## MnGaGe$_4$AsSe$_{10}$S (Pmn2$_1$)
ML-r2SCAN+rVV10 results
bulk modulus B$_0$: 25.2 GPa

## SrCaYNaHg$_2$O$_6$ (P2$_1$/m)
ML-r2SCAN+rVV10 results
bulk modulus B$_0$: 71 GPa

## BeSn$_2$Si$_2$O$_7$ (P$\bar{4}$2$_1$m)
ML-r²SCAN results
bulk modulus B$_0$: 82 GPa

## AlW (Fd$\bar{3}$m)
ML-r²SCAN results
bulk modulus B$_0$: 200 GPa